ML-r2SCAN meta-GGA gives orthorhombic CaAuO₂ (Pmma, orthorhombic) a width of the hyperbolic frequency range of 1.40 eV.

ML-r2SCAN meta-GGA gives BaAg2GaGe (P4/nmm) a width of the hyperbolic frequency range of 0.00 eV.

ML-r2SCAN meta-GGA gives Hf3Ge2P (Immm) a width of the hyperbolic frequency range of 0.00 eV.

ML-r2SCAN meta-GGA gives La2WIr3 (P63/mmc) a width of the hyperbolic frequency range of 0.00 eV.